Approximate values from a learned model for real and hypothetical materials (not simulated directly):

According to ML-HSE, Al on the Si site in KAlSiO4 in Pna21 (remark: further charges may be stable) has a (-/0) CTL above the VBM of 1.38 eV.

At the ML-HSE level, a Sb vacancy in Ba3CaSb2O9 in P63/mmc (remark: further charges may be stable) shows a (-/0) CTL above the VBM of 1.95 eV.

According to ML-HSE, a P vacancy in Mg2Sn2SbP3 in C2 (remark: further charges may be stable) has a (-/0) CTL above the VBM of 0.86 eV.

According to ML-r2SCAN+rVV10 with HSE06 band edges, a Li-for-B substitution in Zn3Ag5Hg2B5Se15 in P21/c (remark: further charges may be stable) has a (-/0) CTL above the VBM of 0.39 eV.

At the ML-r2SCAN+rVV10 with HSE06 band edges level, a Ga-for-Sn substitution in CaSn2F6 in P-1 (remark: further charges may be stable) shows a (-/0) CTL above the VBM of 1.93 eV.

At the ML-r2SCAN+rVV10 with HSE06 band edges level, Nb on the Na site in Na3NbS4 in P-43m (remark: further charges may be stable) shows a (-/0) CTL above the VBM of 3.44 eV.

At the ML-HSE level, a Mn-for-Ga substitution in AgMg2GaTe4 in I-42m (remark: further charges may be stable) shows a (-/0) CTL above the VBM of 0.29 eV.

At the ML-r2SCAN+rVV10 with HSE06 band edges level, N on O's site in PdSeO3 in P21/m (remark: further charges may be stable) shows a (-/0) CTL above the VBM of 1.51 eV.

At the ML-HSE level, a C-for-Sb substitution in SrSb2F12 in P-1 (remark: further charges may be stable) shows a (-/0) CTL above the VBM of 3.17 eV.

At the ML-r2SCAN+rVV10 with HSE06 band edges level, C on As's site in MgSnAsP in I212121 (remark: further charges may be stable) shows a (-/0) CTL above the VBM of 0.14 eV.

At the ML-HSE level, Li on Zn's site in MgCdZn2Te4 in I-42m (remark: further charges may be stable) shows a (-/0) CTL above the VBM of 0.07 eV.

At the ML-HSE level, N on O's site in CaSeO4 in I41/a (remark: further charges may be stable) shows a (-/0) CTL above the VBM of 2.96 eV.

At the ML-r2SCAN with HSE06 band edges level, N on S's site in Ca2SiS4 in Pnma (remark: further charges may be stable) shows a (-/0) CTL above the VBM of 1.12 eV.

At the ML-DD-RSH-CAM level, a K-for-Ba substitution in Ba2SiSe4 in P21/m (remark: further charges may be stable) shows a (-/0) CTL above the VBM of 0.58 eV.

At the ML-r2SCAN with HSE06 band edges level, Cl on O's site in Li2O2 in C2/m (remark: further charges may be stable) shows a (-/0) CTL above the VBM of 2.55 eV.

According to ML-r2SCAN+rVV10 with HSE06 band edges, a Mn-for-Ga substitution in Ga4Sb3As in I-42m (remark: further charges may be stable) has a (-/0) CTL above the VBM of 0.09 eV.

At the ML-HSE level, N on Te's site in Cu2Al2Te3S in C2 (remark: further charges may be stable) shows a (-/0) CTL above the VBM of 0.04 eV.

According to ML-DD-RSH-CAM, a H interstitial defect in tristrontium tungstate (Sr3WO6) in P21/c (remark: further charges may be stable) has a (-/0) CTL above the VBM of 5.51 eV.

According to ML-DD-RSH-CAM, a vanadium-for-Sr substitution in strontium orthophosphate (Sr3(PO4)2) in R-3m (remark: further charges may be stable) has a (-/0) CTL above the VBM of 7.02 eV.

At the ML-r2SCAN with HSE06 band edges level, Sc on Ag's site in BaSrAg2Te2F2 in P4mm (remark: further charges may be stable) shows a (-/0) CTL above the VBM of 2.23 eV.

According to ML-HSE, Se on the vanadium site in Cs4V2Se7 in C2/m (remark: further charges may be stable) has a (-/0) CTL above the VBM of 1.07 eV.

At the ML-r2SCAN with HSE06 band edges level, Fe on Ti's site in La2TiO5 in Pnma (remark: further charges may be stable) shows a (-/0) CTL above the VBM of 2.03 eV.

At the ML-r2SCAN with HSE06 band edges level, Se on Zn's site in MgZnSe2 in Pna21 (remark: further charges may be stable) shows a (-/0) CTL above the VBM of 2.05 eV.

At the ML-HSE level, a N-for-O substitution in lead zinc vanadate hydroxide (PbZnVO4(OH)) in Pmc21 (remark: further charges may be stable) shows a (-/0) CTL above the VBM of 1.05 eV.